Rough figures, taken from calculations and perturbed at random.

Question: For Bi replacing Ge or Si at the interface between Si0.5Ge0.5 and the Si(001) substrate (0.84×10¹⁴ atoms/cm²) (remark: the alloy is an ordered stand-in), what is the energy to transfer the dopant from the Si0.5Ge0.5 interior to the interface in approximate r²SCAN? Answer: -0.08 eV.
With exchange and correlation described by approximate r²SCAN, the energy to move the dopant from the germanium interior to the GaAs interior for H in an interfacial interstitial site of the GaAs/Ge(001) heterostructure (1.55×10¹⁴ atoms/cm²) (remark: another sort of site lies lower) is 0.33 eV.
When 1L-MoTeS/1L-platinum disulfide (remark: this method failed a lab check: barrier for holes) is treated with approximate r²SCAN+rVV10 with HSE06 band edges, the barrier height for holes going from PtS2 to MoTeS is -0.97 eV.
If you need the barrier height for electrons going from MoTeSe to WSi2N4 for 1L-WSi2N4/1L-MoTeSe, approximate r²SCAN+rVV10 with HSE06 band edges gives about 1.00 eV.
For the barrier height for holes going from In0.3125Ga0.6875As to In0.25Al0.75As for InGaAs (In fraction 0.3125)/InAlAs (In fraction 0.25) on a (001) InP substrate, the approximate HSE06+SOC value is 0.4 eV.
We report the approximate r²SCAN 3D migration energy Em (upper bound) for interstitial calcium diffusion in monoclinic hafnium oxide (P21/c, monoclinic, +2 charge state) as about 2.6 eV.
The barrier height for holes going from ZnS0.5Te0.5 to MgS for ZnS0.5Te0.5/MgS on GaAs(110), according to approximate HSE06+SOC, is 2.21 eV.
When 1L-bismuth oxyiodide/1L-In2Se3-oct (remark: this method failed a lab check: barrier for holes) is treated with approximate r²SCAN+rVV10 with HSE06 band edges, the barrier height for holes going from In2Se3-oct to BiOI is about -0.08 eV.
[approximate HSE] The (5+/4+) transition level below the conduction band for the silicon–nitrogen complex (Si_Zr–N_O) in monoclinic zirconia (remark: N_O–Si_Zr(+5) can rearrange into a lower defect; N_O–Si_Zr(+5) may not be converged; N_O–Si_Zr(+4) has rearranged away from the named sites) is 4.3 eV.
Density functional theory with approximate r²SCAN (VASP, on a learned potential's structure, cutoff ev: 450, mesh ang: 32, semicore: True) puts the segregation energy normalised per defect for a Σ5(310) grain boundary in Mo with S for its roomy atom at -2.2 eV.
Next is InAlAs (In fraction 0.6875)/In0.625Al0.375As0.4375P0.5625 on a (001) InP substrate, where approximate HSE06+SOC puts the barrier height for holes going from In0.6875Al0.3125As to In0.625Al0.375As0.4375P0.5625 at about 0.25 eV.
For the migration barrier for 3D percolation of vanadium migration by the interstitial mechanism in CaF2 (Fm-3m, fluorite-type, charge +3, unpaired electrons: 2) (remark: r2SCAN's barrier changed by -0.44 eV from the smaller supercell to the larger, so it may not be converged in the cell's size), approximate r²SCAN yields 2.04 eV.
Result for MoTeSe on WSSe (remark: this method failed a lab check: barrier for holes), approximate r²SCAN+rVV10 with HSE06 band edges level, barrier height for holes going from WSSe to MoTeSe: about 0.97 eV.
The approximate HSE data give the band offset shift (Al0.25Ga0.75As − GaAs) for In in place of Al or Ga at the interface of Al0.25Ga0.75As on GaAs(001) (1.56×10¹⁴ per cm²) as about 0.0 eV.
